These calculated values have been blurred a little, so none is exact.

The approximate DFT-HSE06 value of the interfacial segregation energy relative to bulk Al0.25Ga0.75N for Si incorporated on Al or Ga sites at the Al0.25Ga0.75N/GaN(0001) heterojunction interface (2.85·10¹⁴ at./cm²) is 0.0 eV.
In the case of Mg in place of Al or Ga at the interface of AlN on GaN(0001) (2.85×10¹⁴ per cm²), the interfacial segregation energy relative to bulk GaN from approximate DFT-HSE06 is about -0.12 eV.
The predicted segregation energy relative to bulk germanium for Se in place of Ge or Si at the interface of Ge on Si(110) (1.59×10¹⁴ per cm²), using approximate DFT-r2SCAN, is about 0.00 eV.
As for Li as an interstitial at the interface of Si0.5Ge0.5 on Ge(001) (1.55×10¹⁴ per cm²) (remark: the alloy is an ordered stand-in), the segregation energy relative to bulk germanium with approximate DFT-HSE06 comes out at about -0.14 eV.
With exchange and correlation described by approximate DFT-r2SCAN, the interfacial segregation energy relative to bulk GaAs for N incorporated on As or P sites at the In0.5Ga0.5P/GaAs(001) heterojunction interface (1.56·10¹⁴ at./cm²) is -0.24 eV.
Q: What is the approximate DFT-HSE06 interfacial segregation energy relative to bulk In0.5Al0.5As for O incorporated on the As sublattice at the In0.5Al0.5As-on-In0.5Ga0.5As(001) interface (1.44·10¹⁴ at./cm²)? A: about -0.02 eV.
For B incorporated on Al or Ga sites at the AlN/GaN(0001) heterojunction interface (0.71·10¹⁴ at./cm²), we find the approximate DFT-r2SCAN interfacial segregation energy relative to bulk AlN to be -0.53 eV.
[approximate DFT-r2SCAN] The interfacial segregation energy relative to bulk In0.5Ga0.5P for O incorporated on As or P sites at the In0.5Ga0.5P/GaAs(001) heterojunction interface (0.78·10¹⁴ at./cm²) is -0.01 eV.
For the segregation energy relative to bulk germanium of the Ge/Si0.25Ge0.75(001) heterojunction with Na incorporated interstitially at the interface (1.59·10¹⁴ at./cm²) (remark: the alloy is an ordered stand-in), approximate DFT-HSE06 yields about 0.0 eV.
Within the approximate DFT-r2SCAN approximation, the interfacial segregation energy relative to bulk In0.5Ga0.5As for Se incorporated on the As sublattice at the In0.5Al0.5As-on-In0.5Ga0.5As(001) interface (0.72·10¹⁴ at./cm²) takes the value 0.14 eV.
For the segregation energy relative to bulk germanium of F_i at the GaAs/Ge(110) heterointerface (1.46·10¹⁴ at./cm²), approximate DFT-HSE06 yields -0.3 eV.
